Values estimated by a neural network for known or invented materials (not simulated directly):

ML-r2SCAN run on RhBiF₇ (space group Pa3̄) (remark: without LO-TO splitting) finished: highest phonon wavenumber at q = 0 (without LO–TO splitting) = 601 cm⁻¹
ML-r2SCAN+rVV10 run on amorphous Al₀.₄₈B₀.₃₄Si₀.₁₈O₁.₅₉ (remark: a learned potential made the glass) finished: elastic modulus = 81 GPa
ML-r2SCAN+rVV10 with HSE06 band edges run on PbSnF₆ (space group P2/c), Al on the Pb site (remark: further charges may be stable) finished: ε(-/0) − E_v = 4.22 eV
ML-r2SCAN run on FePtSi (space group Pnma), (101) surface finished: surface energy σ = 1.57 J/m^2
ML-r2SCAN run on BaSrMgWO6 (space group F-43m) finished: shear modulus = 85 GPa
ML-r2SCAN run on Th₁₀Zr₉Ge₅ (space group P4/mmm) finished: formation energy per atom = -0.36 eV atom⁻¹
ML-r2SCAN+rVV10 with HSE06 band edges run on magnesium (0001)/1L hafnium disulfide junction (remark: this method failed a lab check) finished: electron injection barrier = 0.26 eV
ML-HSE06 run on Ga₂GeTe(001) (space group I4̄2d), from the bulk band edges finished: E_vac − E_VBM = 4.72 eV
ML-r2SCAN+rVV10 run on LiLu2AgMg8S12 (space group F222) (remark: without LO-TO splitting) finished: highest phonon wavenumber at q = 0 (without LO–TO splitting) = 391 cm⁻¹
ML-r2SCAN+rVV10 run on amorphous Sn67Sb20W13 oxide (remark: a learned potential made the glass) finished: elastic modulus = 106 GPa
ML-r2SCAN+rVV10 with HSE06 band edges run on molybdenum (110) in contact with strontium oxide (110) finished: electron injection barrier = 0.91 eV
ML-HSE06+SOC run on junction between In₀.₄₃₇₅Al₀.₅₆₂₅As₀.₃₇₅Sb₀.₆₂₅ and InₓAl₁₋ₓP (x = 0.75) (substrate: InP(001)) (remark: this method failed a lab check) finished: valence-band offset (In₀.₄₃₇₅Al₀.₅₆₂₅As₀.₃₇₅Sb₀.₆₂₅ minus In₀.₇₅Al₀.₂₅P) = 0.96 eV
ML-r2SCAN run on Sr₂CaPtF₆ (space group P4/mmm) (remark: without LO-TO splitting) finished: highest phonon wavenumber at q = 0 (without LO–TO splitting) = 471 cm⁻¹
ML-r2SCAN run on amorphous Zn62Ge28W10 oxide (remark: a learned potential made the glass) finished: dielectric constant κ (static) = 11.6
ML-PBEsol run on AlLu6O3 (space group P63/mmc) finished: compression modulus = 95 GPa
ML-HSE06 run on La₃VClO (space group P2₁/m) finished: estimated E_gap = 0.00 eV